Learned estimates of DFT results for known or invented materials (not calculations).

[ML-DFT (r2SCAN)] Ru3Zn (space group C2/m): intraband plasma energy at the r2SCAN level = 4.9 eV
[ML-r2SCAN+rVV10] C18H24MgBr2O10 (space group P-1): conduction-band effective mass = 9 m_e
[ML-DFT (r2SCAN)] hexagonal silicon nitride (space group P6_3/m, no. 176), (10-12) surface, from the bulk band edges: ionisation energy = 6.3 eV
[ML-r2SCAN+U] Ba2GaWO6 (space group P21/c): conduction-band effective mass = 2.4 m_e
[ML-DFT (r2SCAN)] V3Bi on top of a-Al2O3, with 2 interfacial O atoms per nm² (remark: a learned potential made the glass; this method failed a lab check): WF_eff = 4.2 eV
[ML-r2SCAN+rVV10] amorphous Sn86Ta14 oxide (remark: a learned potential made the glass): formation energy per atom = -1.9 eV per atom
[an ML model of the study of a defect (r2SCAN, against HSE06's band edges, with one trapped carrier's self-interaction removed)] cubic GeN2 (space group Pa-3, no. 205), substitutional Al impurity at the Ge site (remark: further charges may be stable): mid-gap defect formation energy in the most favourable chemical-potential limit = -0.9 eV
[ML-r2SCAN+rVV10 with HSE06 band edges] Fm-3m LiCl(100) on C2/m Ga4GeO8(001): valence-band offset (LiCl minus Ga4GeO8) = 0.6 eV
[ML-r2SCAN+rVV10 with HSE06 band edges] Fm-3m CsF(100) on P-3m1 TiS2(0001): valence-band offset (CsF minus TiS2) = -1.3 eV
[ML-DFT (PBEsol)] cubic SiIr3 (space group Pm-3m, no. 221): electrical resistivity at 300 K = 22 μΩ cm
[ML-r2SCAN+U+rVV10] LiLaTi16Ge14O48 (space group C2): bulk modulus B = 54 GPa
[ML-r2SCAN with HSE06 band edges] Bi2Si3O9 (space group P63/m), Sn on Bi's site, in the growth that favours it most (remark: further charges may be stable): defect formation energy with E_F halfway between the VBM and CBM = 1.5 eV
[ML-r2SCAN+rVV10 with HSE06 band edges] hexagonal BN (0001)/tetragonal BaTiO3 (100) interface: valence-band offset (BN minus BaTiO3) = 0.6 eV
[ML-r2SCAN+rVV10] RbKHfCl6 (space group P-31c): conduction-band effective mass = 13 m_e
[ML-DFT (r2SCAN)] tetragonal SnZn2KP3 (space group P4_2/mmc, no. 131): estimated band gap = 0.0 eV
[ML-r2SCAN+rVV10] Rb3AcPbO4 (space group R3): m_h* = 2.5 m_e
[ML-hybrid DFT (HSE06)] orthorhombic FeGa2O4 (space group Pbcn, no. 60): estimated band gap = 1.6 eV
[ML-r2SCAN+rVV10 with HSE06 band edges] 1L BiOCl contacted by Zn (10-10) (remark: this method failed a lab check): n-type Schottky barrier height = -0.2 eV
[ML-r2SCAN+rVV10] monoclinic C8H14N2O9Ba (space group C2/c, no. 15): conduction-band effective mass = 9 m_e
[ML-DFT (r2SCAN)] orthorhombic ZrY2Se2S7 (space group Pnma, no. 62), Y–Zr exchange defect, charge: 0: formation energy of a pair of neighbouring anti-site defects = 0.9 eV
[ML-HSE06+D3] monoclinic Cu2OsRh8Te (space group P2/c, no. 13): estimated band gap = 0.0 eV
[ML-r2SCAN+U] RaBi2MnO6 (space group I-4), at 300 K: isotopically pure lattice thermal conductivity = 1.1 W m⁻¹ K⁻¹
[ML-r2SCAN+rVV10] double-layer TaTe2 (remark: this method failed a lab check): W_sep = 0.41 J m-2
[ML-DFT (r2SCAN)] tetragonal Pd3MnLa2As4 (space group P-4m2, no. 115): bulk modulus B = 105 GPa
[ML-HSE06 + SOC] AlAs0.6875P0.3125/In0.5Al0.0625Ga0.4375As grown on InP(001) (remark: this method failed a lab check): conduction-band offset (In0.5Al0.0625Ga0.4375As minus AlAs0.6875P0.3125) = -0.4 eV
[ML-DFT (r2SCAN)] PtAl2/diamond (111): interface energy per unit area = 3.4 J m-2
[an ML model of the study of a defect (r2SCAN, against HSE06's band edges)] triclinic magnesium indium sulfide (space group P-1, no. 2), Ga in an interstitial position (remark: further charges may be stable): mid-gap defect formation energy in the most favourable chemical-potential limit = 0.6 eV
[ML-r2SCAN with HSE06 band edges] Cu2Ga2TeS3 (space group C2), Te vacancy (remark: further charges may be stable): charge-state transition level (0/-) referenced to the VBM = 1.3 eV
[ML-DFT (r2SCAN)] tetragonal GaSr2AgO4 (space group I-42m, no. 121), neutral vacant Ga site, Ga-rich: defect formation enthalpy ΔH_f = 7.2 eV
[ML-r2SCAN+rVV10] tetragonal Bi2SnNa3 (space group P4/mmm, no. 123), (100) surface: E_surf = 0.5 J m-2
[ML-DFT (r2SCAN)] MoN on In2AsP(110): interface energy per unit area = -2.2 J m-2
[ML-DFT (r2SCAN)] monoclinic Au6Pd6Ca12NaBa (space group Cm, no. 8): ΔH_f = -0.7 eV per atom